crystalline RhW gate electrode on amorphous ZrO2 by ML-DFT-r2SCAN (remark: a learned potential made the glass) => W_sep (unrelaxed) 2.86 J/m^2
Li(110)–rock salt-type VN(001) interface by ML-r2SCAN+rVV10 (remark: this method failed a lab check) => reversible work per unit area to separate the interface into two free surfaces 1.68 J/m^2
ZnGaAlF6 (P312) by ML-DD-RSH-CAM with spin-orbit coupling => estimated band gap 7.65 eV
ordered AlSbSe0.5S0.5 (Cc), V(Al) by ML-r2SCAN with HSE06 band edges (remark: further charges may be stable) => (-1/0) CTL above the VBM 0.54 eV
rhombohedral ZrPbO3 (R3c) by ML-DFT-r2SCAN (remark: without LO-TO splitting) => highest phonon wavenumber at q = 0 (without LO–TO splitting) 758 1/cm
neodymium samarium aluminum oxide NdSmAl2O6 (R32) by ML-DFT-r2SCAN => bulk modulus K 209 GPa
erbium palladium silicide ErPd6Si4 (P-6m2) by ML-DFT (LDA) => rigidity modulus 62 GPa
Li6NI2Br (I4/m) by ML-DFT-HSE06 => estimated band gap 3.64 eV
ordered Si0.75Ge0.25PbO4 (P1) by ML-TASK => estimated band gap 1.26 eV
AgSbF6 (P-31c) by ML-DFT-r2SCAN => estimated band gap 2.27 eV
RuAl(110) on TiN(001) (rock salt structure) by ML-r2SCAN+rVV10 (remark: this method failed a lab check) => reversible work per unit area to separate the interface into two free surfaces 2.61 J/m^2
Pd4Cu (I4/m) by ML-DFT-r2SCAN => bulk modulus K 180 GPa
C17H16N2O5 (Cc) by ML-DFT-r2SCAN => bulk modulus K 12.7 GPa
trigonal SrZn2P2(10-11)/orthorhombic Y3TaO7(110) stack by ML-r2SCAN+rVV10 (remark: this method failed a lab check) => work per unit area to separate the interface into two free surfaces 0.95 J/m^2
Co3Al2Ge2Nb (P-4n2), (111) slab by ML-DFT-r2SCAN => surface energy per unit area 2.03 J/m^2
amorphous Ga11Ge37Si12Se40 (at.%) by ML-r2SCAN+D3 (remark: a learned potential made the glass) => energy of formation -0.16 eV/atom
Bi2P4O13 (C2/c), Sn(Bi), in the growth environment that most promotes this defect by ML-r2SCAN with HSE06 band edges (remark: further charges may be stable) => formation energy (E_F = E_g/2) 1.13 eV
GaSb0.8125P0.1875/Hg0.25Cd0.75S0.8125Te0.1875 heterostructure (substrate: GaSb(001)) by ML-HSE06 + spin-orbit coupling (remark: this method failed a lab check) => conduction-band edge of the second layer above that of the first layer -0.56 eV
ZnTe(110)/Au5Sn interface by ML-DFT-r2SCAN => interface energy E_int 0.41 J/m^2
rubidium plutonium oxide Rb4PuO5 (I4) by ML-HSE06, on the structure from r2SCAN => ε_inf 3.02
Sr3Ag2Cd2P4 (P-3m1), neutral P vacancy, P-rich by ML-DFT-r2SCAN => E_form 2.65 eV
Cu4Ti3Fr8SiO16 (P2_1/c) by ML-DFT-HSE06 => estimated band gap 3.56 eV
amorphous Si81H12C7 (density 1.978 g/cm³) by ML-DFT-r2SCAN (remark: a learned potential made the glass) => static relative permittivity ε_r 14.0
Y3BaSi4O13 (Fdd2) by ML-r2SCAN+U+rVV10 => rigidity modulus 56 GPa